Properties predicted by machine learning for materials that may not exist:

ML-DFT (r2SCAN) run on LuHO (P4/nmm, No. 129) finished: S-wave velocity VS = 2.95 km/s
ML-r2SCAN with HSE06 band edges run on Hf₂Si/AlSb(001) (remark: this method failed a lab check) finished: hole barrier height = 0.62 eV
ML-DFT (r2SCAN) run on Sb₄O₇ (P-1, No. 2) finished: tensile modulus = 87 GPa
ML-DFT (r2SCAN) run on MgAg₇Pd₄ (P-3m1, No. 164) finished: absorption cross section per unit volume of a small sphere in water from 700 to 1350 nm = 4.44 μm²/μm³
ML-r2SCAN+rVV10 run on Te14H14Bi4O4 (P-1) finished: estimated Eg (direct) = 0.81 eV
ML-r2SCAN+U+rVV10 run on GeMo₇Br₁₆Cl₈ (Cm, No. 8) finished: energetic preference for ferromagnetism over the lowest-lying alternative ordering = -46 meV per magnetic atom
ML-DFT (r2SCAN) run on SrRhCuP₂ (I-4m2, No. 119) finished: dip position in the reflection spectrum = 476 nm
ML-DFT (r2SCAN) run on TaVBa2 (P4/mmm) finished: imaginary part of the interband dielectric function at 1.25 eV = 22.4